compound & symmetry & theory & αs (opaque sample) [%] \\
\hline
In₄Cu₃Ge & I4/mmm & ML-r2SCAN & 19 \\
ScMnCo4In2 & P4/mmm & ML-r2SCAN & 48 \\